- amorphous Mo55Ta32Bi13 oxide: ML-r2SCAN with HSE06's shift (remark: a learned potential made the glass; this method failed a lab check) predicted Tauc optical gap 3.97 eV
- Nb2PtS6 (space group P-3m1), (0001) surface: an ML model of the study of adsorption in HSE06 (starting from r2SCAN's structures) E_ads of CO (HSE06) -0.20 eV
- TlNbO4 (space group Pccn): ML-r2SCAN+rVV10 bulk elastic modulus 142 GPa
- film of Cd(0001) on LaAlO3(11−20): ML-r2SCAN+rVV10 (remark: this method failed a lab check) ideal work of separation (W_sep) 0.63 J/m2
- TlSc4Te7 (space group P-3m1): ML-r²SCAN predicted electronic band gap 0.00 eV
- NiGeO3 (space group C2/c): ML-r2SCAN+U electron band mass 0.36 m₀
- ordered Hf0.25Zr0.75O2 (space group P1), neutral hafnium monovacancy, μ_Hf at the Hf-rich limit: ML-r²SCAN defect formation enthalpy ΔHf 15.95 eV
- ZnGa4Sn (space group C2/m): ML-r²SCAN plasma frequency ωp 7.63 eV
- cubic Mg2Ge(110)/cubic ScAuSn(110) heterointerface, lattice match 2: ML-r2SCAN+rVV10 with HSE06 band edges valence band offset of the film with respect to the substrate -0.53 eV
- GeSn (3.125% Sn)/SiGe (87.5% Ge) heterojunction on a (001) GaAs substrate: ML-HSE06+SOC (remark: this method failed a lab check) valence band offset of the first layer with respect to the second layer 0.17 eV
- NaHfTiAu6 (space group Cm): ML-HSE06 predicted electronic band gap 0.00 eV
- Cs2Zn7Ga14Sn7As28P3 (space group C2/c), neutral As vacancy, As-rich: ML-r2SCAN+rVV10 defect formation enthalpy ΔHf 0.74 eV
- TlFeW2O8 (space group P-3m1): ML-r2SCAN+U electron band mass 6.9 m₀
- trigonal SnS2(0001)/monoclinic TaON(100) junction: ML-r2SCAN+rVV10 (remark: this method failed a lab check) separation work 0.31 J/m2
- SrCa2Mg2Si2 (space group Cmm2): ML-r²SCAN formation energy per atom -0.36 eV atom⁻¹
- K2RbAlO3 (space group P-1), T = 300 K: ML-r²SCAN lattice thermal conductivity κ_pure of isotopically pure material 1.16 W m⁻¹ K⁻¹